Estimated by a model fitted to DFT

When Pm-3m ZrRu(110) on P31c Si3N4(10-10) is calculated with ML-r2SCAN+rVV10 (remark: this method failed a lab check: work of separation), the interface separation energy is 3.55 J/m2. We ran ML-r2SCAN+rVV10 on a Fm-3m HfB12(100)/Fm-3m SrO(100) junction (remark: this method failed a lab check: work of separation) and found that its interface separation energy is 2.2 J/m2. We ran ML-r2SCAN+rVV10 on a P-3m1 Sb2Te(0001)/I4/m Nb5Te4(100) junction and found that its interface separation energy is 0.2 J/m2. We ran ML-r2SCAN+rVV10 on a P6_222 NbGe2(0001)/R-3m PtCoO2(0001) junction and found that its interface separation energy is 5.66 J/m2. We ran ML-r2SCAN+rVV10 on a Pnma Ni2Si(001)/Im-3m Ta(110) junction and found that its interface separation energy is 4.61 J/m2. When a P-3m1 La2O3(0001)/R-3m NaTmS2(0001) junction is calculated with ML-r2SCAN+rVV10, the interface separation energy is 0.62 J/m2. We ran ML-r2SCAN+rVV10 on a Pnma Pd3B(010)/Pm-3m ErMg(110) junction and found that its interface separation energy is 3.61 J/m2. When an Imm2 Cu2SnTe3(121)/P6_3/mmc WSe2(0001) junction is calculated with ML-r2SCAN+rVV10 (remark: this method failed a lab check: work of separation), the interface separation energy is 0.26 J/m2. When Fm-3m BaF2(110) on Fm-3m ScN(100) is calculated with ML-r2SCAN+rVV10, the interface separation energy is 0.62 J/m2. When P-3m1 TiSe2(0001) on Fm-3m KCl(100) is calculated with ML-r2SCAN+rVV10 (remark: this method failed a lab check: work of separation), the interface separation energy is 0.23 J/m2. When I4/mcm CoSn2(100) on Cmcm FeAl6(001) is calculated with ML-r2SCAN+rVV10, the interface separation energy is 2.14 J/m2. We ran ML-r2SCAN+rVV10 on a Fm-3m SrS(100)/P-4m2 CdZnTe2(100) [zincblende (110)] junction and found that its interface separation energy is 0.49 J/m2. When a Pnma GeSe(100)/Pnma CaTiO3(010) junction is calculated with ML-r2SCAN+rVV10, the interface separation energy is 0.54 J/m2. When a Pm-3m Ti3AlN(111)/P6/mmm AlB2(0001) junction is calculated with ML-r2SCAN+rVV10, the interface separation energy is 5.86 J/m2. When an I4/mmm NbGa3(101)/P6_3/mmc Cd(0001) junction is calculated with ML-r2SCAN+rVV10, the interface separation energy is 1.69 J/m2. When an I4_1md NbAs(001)/Im-3m Na(110) junction is calculated with ML-r2SCAN+rVV10, the interface separation energy is 1.31 J/m2. We ran ML-r2SCAN+rVV10 on a P4/mbm Mo3B2(110)/I-42d SiO2(101) junction (remark: this method failed a lab check: work of separation) and found that its interface separation energy is 2.83 J/m2. When an Ima2 Ba2In2O5(100)/Pnma BaCeO3(001) junction is calculated with ML-r2SCAN+rVV10, the interface separation energy is 1.97 J/m2. We ran ML-r2SCAN+rVV10 on a Pmmn Ag3Sn(001)/P-62m TaN(10-11) junction and found that its interface separation energy is 1.78 J/m2. We ran ML-r2SCAN+rVV10 on P42/mnm TaO2(100) on Pm-3n Cr3Si(111) and found that its interface separation energy is 2.67 J/m2. When a Pm-3m BaZrO3(110)/Fm-3m K2Te(110) junction is calculated with ML-r2SCAN+rVV10, the interface separation energy is 0.74 J/m2. When a P6_3/mmc Mo2GaC(10-10)/R-3m B6As(10-11) junction is calculated with ML-r2SCAN+rVV10 (remark: this method failed a lab check: work of separation), the interface separation energy is 1.86 J/m2. When a Pnma Nb2C(100)/P6/mmm LaCu2(10-11) junction is calculated with ML-r2SCAN+rVV10, the interface separation energy is 2.92 J/m2. When the interface between Ce(001) and YB-terminated YB2(11−21) is calculated with ML-r2SCAN+rVV10 (remark: this method has passed no lab check, and failed one on pairs that react), the work of interfacial separation per unit area is 2.57 J/m2. When an I4_1/amd Mo2N(100)/Pmn2_1 Cu2HgSiSe4(010) junction is calculated with ML-r2SCAN+rVV10 (remark: this method failed a lab check: work of separation), the interface separation energy is 1.52 J/m2. We ran ML-r2SCAN+rVV10 on a P6/mmm CoSn(0001)/P-3m1 ZrTe2(0001) junction and found that its interface separation energy is 1 J/m2. When a P6_3/mmc Nd(0001)/R-3c Ga2O3(01-12) junction is calculated with ML-r2SCAN+rVV10 (remark: this method failed a lab check: work of separation), the interface separation energy is 2.45 J/m2. We ran ML-r2SCAN+rVV10 on a P6_3/mmc Co(10-10)/P-62m CaAgAs(10-10) junction (remark: this method failed a lab check: work of separation) and found that its interface separation energy is 2.35 J/m2. When P-3m1 TiTe2(0001) on Fm-3m Ni(100) is calculated with ML-r2SCAN+rVV10, the interface separation energy is 1.72 J/m2. We ran ML-r2SCAN+rVV10 on a Fd-3m ZrW2(111)/Fm-3m Rh(100) junction and found that its interface separation energy is 6.28 J/m2. When a Pnma BaCu2S2(001)/R-3m TlBiS2(10-14) junction is calculated with ML-r2SCAN+rVV10, the interface separation energy is 1.22 J/m2. We ran ML-r2SCAN+rVV10 on a P6_3/mmc PtSn(10-10)/Cmcm InPO4(010) junction (remark: this method failed a lab check: work of separation) and found that its interface separation energy is 0.85 J/m2.